Q: What does ML-r2SCAN meta-GGA give for MnLa2CaO5 [I4/mcm]?
A: The ρ_calc is 5.69 g/cm^3.

Task: estimate the ML-r2SCAN meta-GGA result for Au3Ni2Cu3Al21Ta15 [Imm2].
Answer: Fermi-surface rms average of vF 2.94 ×10⁵ m/s

Task: estimate the ML-r2SCAN+U and HSE06 result for MnCs2O3 [C2/m].
Answer: ν of the strongest IR band 642 cm⁻¹

Task: estimate the ML-r2SCAN meta-GGA result for MnTaO4 [Cmmm].
Answer: magnetization 0.001 T

Task: estimate the ML-r2SCAN meta-GGA result for ordered CoAs0.25P0.75 [P21/m].
Answer: logarithmic volume derivative of the magnetic moment 2.51

Q: What does ML-r2SCAN+rVV10 give for P-3m1 MgI2(0001) on R-3c Cr2O3(01-12)?
A: The closest atomic contact across the interface is 3.19 Å.

Q: What does ML-r2SCAN+U give for LuMnP2O8 [P21/m]?
A: The elastic anisotropy (universal index) is 1.03.

Task: estimate the ML-r2SCAN meta-GGA result for Sm2BaS4 [I422].
Answer: longitudinal wave velocity 4.50 km/s

Q: What does ML-r2SCAN meta-GGA give for Au3In2Sb [C2/c]?
A: The CIELAB lightness L* is 87.7.

Task: estimate the ML-r2SCAN meta-GGA result for Zr7Zn [Fm-3m].
Answer: CIELAB lightness L* 79.9

Q: What does ML-r2SCAN+rVV10 give for CaBa5S6 [C2/m]?
A: The Debye temperature from the first moment of the phonon density of states is 270 K.

Q: What does ML-r2SCAN+U and HSE06 give for CrF2 [P21/c]?
A: The sub-gap reflectivity R is 0.0470.

Task: estimate the ML-HSE06 hybrid DFT result for TlGeTaO5 [C2/c].
Answer: cell volume per atom 14.9 Å³ per atom

Task: estimate the ML-HSE06+D3 result for Li2SnTe4 [Pnma].
Answer: ρ_calc 5.51 g/cm^3

Task: estimate the ML-r2SCAN+rVV10 and r2SCAN result for C11H8FN3O [Pc].
Answer: maximum clamped-film piezoelectric constant e31,f 0.101 C/m2

Task: estimate the ML-r2SCAN meta-GGA result for LaFeCu3P4Pd4 [I4mm].
Answer: stiffness matrix element C66 44.9 GPa

Q: What does ML-r2SCAN meta-GGA give for TiNi4Al5 [P4/mmm]?
A: The lateral contraction ratio ν is 0.277.

Q: What does ML-r2SCAN meta-GGA give for La2MnPt4Ga3 [Amm2]?
A: The R(650 nm) is 54.3 %.

Task: estimate the ML-HSE06 hybrid DFT result for ThCu2Ca2S5 [C2/m].
Answer: sub-gap reflectivity R 0.178

Task: estimate the ML-r2SCAN meta-GGA result for LiCaTlI6 [P-31c].
Answer: κ_min 0.238 W/(m K)

Task: estimate the ML-r2SCAN meta-GGA result for Au8SnAg4GaZn4 [I4/mmm].
Answer: −ε′/ε″ (633 nm) 1.42

Q: What does ML-r2SCAN meta-GGA give for KCdCl3 (potassium trichlorocadmate) [P4/mbm]?
A: The Fröhlich electron-phonon coupling parameter for holes is 7.1.

Task: estimate the ML-r2SCAN meta-GGA result for MgSc2P2O7 [C2/c].
Answer: average phonon wavenumber 431 cm⁻¹

Task: estimate the ML-r2SCAN+U result for Ag3MnAl3O7 [P21].
Answer: highest magnetic moment on any atom 4.0 μB